Formula & Functional & Remark & Young's modulus of elasticity [GPa] \\
\hline
amorphous Si$_{0.92}$Ca$_{0.08}$O$_{0.77}$N$_{0.77}$ & ML-r2SCAN+rVV10 & a learned potential made the glass & 150 \\
amorphous Ta$_{2}$O$_{5}$-ZrO$_{2}$-SiO$_{2}$ (42.3 mol% ZrO$_{2}$ and 11.7 mol% SiO$_{2}$, balance Ta$_{2}$O$_{5}$) & ML-r2SCAN+rVV10 & a learned potential made the glass & 98 \\
amorphous Al$_{2}$O$_{3}$-MgO-HfO$_{2}$ (32.8 mol% MgO and 3.3 mol% HfO$_{2}$, balance Al$_{2}$O$_{3}$) & ML-r2SCAN+rVV10 & a learned potential made the glass & 149 \\
amorphous Co$_{76}$B$_{16}$Hf$_{8}$ & ML-DFT (r2SCAN) & a learned potential made the glass; the modulus is about 15% above a fully relaxed glass's & 167 \\
amorphous As56Ge30Se14 & ML-r2SCAN+rVV10 & a learned potential made the glass & 38.6 \\
amorphous In$_{2}$O$_{3}$-La$_{2}$O$_{3}$-Ta$_{2}$O$_{5}$ (14 mol% La$_{2}$O$_{3}$ and 14 mol% Ta$_{2}$O$_{5}$, balance In$_{2}$O$_{3}$) & ML-r2SCAN+rVV10 & a learned potential made the glass & 99 \\
amorphous Ge$_{38}$Si$_{30}$Se$_{25}$Ag$_{7}$ & ML-r2SCAN+rVV10 & a learned potential made the glass & 66 \\
amorphous Se$_{37}$S$_{35}$Si$_{28}$ & ML-r2SCAN+rVV10 & a learned potential made the glass & 11.5 \\
amorphous S$_{58}$Se$_{42}$ & ML-r2SCAN+rVV10 & a learned potential made the glass & 10.6 \\
amorphous HfO$_{2}$-Al$_{2}$O$_{3}$-Y$_{2}$O$_{3}$ (22.1 mol% Al$_{2}$O$_{3}$ and 15.9 mol% Y$_{2}$O$_{3}$, balance HfO$_{2}$) & ML-r2SCAN+rVV10 & a learned potential made the glass & 140 \\
amorphous Al60Sc21Ba19 oxide & ML-r2SCAN+rVV10 & a learned potential made the glass & 94 \\
amorphous Co57B37Si6 & ML-DFT (r2SCAN) & a learned potential made the glass; the modulus is about 15% above a fully relaxed glass's & 221 \\